Machine-learning estimates for possibly hypothetical materials

Formula & Functional & Remark & Unrelaxed W_sep [J m⁻²] \\
\hline
largely disordered Zr3Pt on amorphous HfSiO4 & ML-r2SCAN meta-GGA & a learned potential made the glass & 3.09 \\
ZrO2 with a crystalline Si3Nb overlayer & ML-r2SCAN meta-GGA & a learned potential made the glass & 1.90 \\